1. osmium (0001) bonded to YLF (101): ML-r2SCAN+rVV10 (remark: this method failed a lab check) work of separation W_sep 0.5 J/m2
2. amorphous zinc tungsten hafnium indium oxide (Zn0.42W0.28Hf0.2In0.1O1.81): ML-r2SCAN+rVV10 (remark: a learned potential made the glass) formation energy -2.3 eV atom⁻¹